Estimated by a model fitted to DFT

estimated r2SCAN+rVV10 predicts that hexagonal Zr(0001) on cubic TmAu(111) has a work of separation of 2.78 J/m2. estimated r2SCAN+rVV10 predicts that a Zr(0001) coating on HfO<sub>2</sub>(001) (tetragonal zirconia type) (remark: this method failed a lab check: a work of adhesion's change between two substrates) has a work of separation of 2.42 J/m2. estimated r2SCAN+rVV10 predicts that hexagonal NiAs(10-10) on cubic Ca<sub>2</sub>Nb<sub>2</sub>O<sub>7</sub>(110) (remark: this method failed a lab check: work of separation) has a work of separation of 0.46 J/m2. estimated r2SCAN+rVV10 predicts that an Ir(111) coating on lithiophosphate-type Li<sub>3</sub>PO<sub>4</sub>(110) (remark: this method failed a lab check: a work of adhesion's change between two substrates) has a work of separation of 0.71 J/m2. estimated r2SCAN+rVV10 predicts that P63/mmc Sr(10-11) on I-42d MgGeAs2(110) (remark: this method failed a lab check: work of separation) has a work of separation of 1.69 J/m2. estimated r2SCAN+rVV10 gives tetragonal Zr<sub>2</sub>Ni(211) on cubic Al(100) a work of separation of 3.74 J/m2. estimated r2SCAN+rVV10 predicts that P-3m1 SiTe2(10-10) on P21/m TaSe3(10-1) has a work of separation of 0.21 J/m2. estimated r2SCAN+rVV10 predicts that P6/mmm YSi2(11-20) on Pnma Ru2Si(100) has a work of separation of 4.67 J/m2. estimated r2SCAN+rVV10 predicts that cubic Pd<sub>3</sub>Sn(110) on hexagonal Hf<sub>5</sub>Ge<sub>3</sub>(10-11) has a work of separation of 3.99 J/m2. estimated r2SCAN+rVV10 predicts that cubic SrTl(110) on orthorhombic GeSe(100) (remark: this method failed a lab check: work of separation) has a work of separation of 0.85 J/m2. estimated r2SCAN+rVV10 predicts that tetragonal In(001) on rhombohedral Th<sub>3</sub>N<sub>4</sub>(0001) (remark: this method failed a lab check: work of separation) has a work of separation of 0.84 J/m2. estimated r2SCAN+rVV10 predicts that hexagonal MgB<sub>2</sub>(0001) on trigonal Ti<sub>6</sub>O(0001) has a work of separation of 8.84 J/m2. estimated r2SCAN+rVV10 gives rhombohedral PtCoO<sub>2</sub>(01-12) on cubic LuRh<sub>2</sub>(111) a work of separation of 3.31 J/m2. estimated r2SCAN+rVV10 predicts that cubic TaC(100) on orthorhombic BaI<sub>2</sub>(001) (remark: this method failed a lab check: work of separation) has a work of separation of 0.48 J/m2. estimated r2SCAN+rVV10 gives tetragonal SrGa<sub>4</sub>(112) on cubic Ni(111) a work of separation of 2.88 J/m2. estimated r2SCAN+rVV10 gives Fm-3m Au(111) on Pbam Bi2Al4O9(010) (remark: this method failed a lab check: work of separation) a work of separation of 0.38 J/m2. estimated r2SCAN+rVV10 predicts that R-3m B13C2(01-12) on P-4m2 Si3Ge(112) [diamond structure (110)] (remark: this method failed a lab check: work of separation) has a work of separation of 3.12 J/m2. estimated r2SCAN+rVV10 gives hexagonal Hf<sub>5</sub>Si<sub>3</sub>(10-10) on cubic Nb<sub>3</sub>Sn(110) a work of separation of 5.3 J/m2. estimated r2SCAN+rVV10 predicts that tetragonal Cu<sub>2</sub>CdSnTe<sub>4</sub>(103) on tetragonal RbN<sub>3</sub>(100) has a work of separation of 0.25 J/m2. estimated r2SCAN+rVV10 predicts that an Al(001) coating on MnP-type NiSi(011) (remark: this method has passed no lab check, and failed one on pairs that react) has a work of separation of 2.44 J/m2. estimated r2SCAN+rVV10 gives monoclinic Ni<sub>3</sub>Sn<sub>4</sub>(001) on hexagonal Zr(10-11) a work of separation of 3.35 J/m2. estimated r2SCAN+rVV10 predicts that monoclinic Nb<sub>2</sub>Se<sub>3</sub>(10-1) on cubic GaSb(110) (remark: this method failed a lab check: work of separation) has a work of separation of 0.3 J/m2. estimated r2SCAN+rVV10 gives P4/nmm TaMoN(001) on Pm-3m TaIr3(100) a work of separation of 3.08 J/m2. estimated r2SCAN+rVV10 predicts that cubic TbMg(110) on cubic LiTl(110) has a work of separation of 1.44 J/m2. estimated r2SCAN+rVV10 predicts that orthorhombic Cu<sub>3</sub>Ge(001) on tetragonal Sn(110) has a work of separation of 1.68 J/m2. estimated r2SCAN+rVV10 predicts that Fm-3m CaTe(100) on R-3m Ca2PI(10-14) has a work of separation of 0.93 J/m2. estimated r2SCAN+rVV10 predicts that trigonal Ta<sub>2</sub>N(10-10) on tetragonal HfO<sub>2</sub>(100) (remark: this method failed a lab check: work of separation) has a work of separation of 2.37 J/m2. estimated r2SCAN+rVV10 predicts that Co(0001) on BeAl2O4(101) (olivine structure) (remark: this method failed a lab check: a work of adhesion's change between two substrates) has a work of separation of 1.38 J/m2. estimated r2SCAN+rVV10 predicts that cubic Cu(111) on rhombohedral YOF(01-12) (remark: this method failed a lab check: work of separation) has a work of separation of 0.82 J/m2. estimated r2SCAN+rVV10 gives tetragonal WSi<sub>2</sub>(110) on cubic PtIn<sub>2</sub>(111) a work of separation of 2.01 J/m2. estimated r2SCAN+rVV10 predicts that P63/mmc CuS(0001) on P42/nmc ZrO2(101) (remark: this method failed a lab check: work of separation) has a work of separation of 1.16 J/m2. estimated r2SCAN+rVV10 gives cubic Cu(110) on hexagonal ZrNi<sub>3</sub>(10-10) a work of separation of 3.72 J/m2.